Predictions of a model fitted to DFT for real and hypothetical materials.

1. Cd3Zr–a-HfO2 interface: ML-r2SCAN meta-GGA (remark: a learned potential made the glass; this method failed a lab check) EWF 3.6 eV
2. Li3TiAg7Sn3Mo [I4mm]: ML-r2SCAN meta-GGA predicted band-gap energy 0.0 eV
3. Sc5Ga2Ge2 [Cmce], (010) surface: ML-r2SCAN meta-GGA work function φ 3.9 eV
4. KGaSe3 [P21/c, No. 14]: ML-r2SCAN+rVV10 predicted band-gap energy 2.0 eV